Machine-learning estimates for real and hypothetical materials (not calculations)

According to ML-DFT-r2SCAN, rhombohedral sodium barium chromium oxide Na2BaCr2O8 (R-3m) has a mean electron mass of 4.4 electron masses. At the ML-DFT-r2SCAN level, triclinic aluminum tin sulfide Al4SnS7 (P-1) shows a mean electron mass of 0.93 electron masses.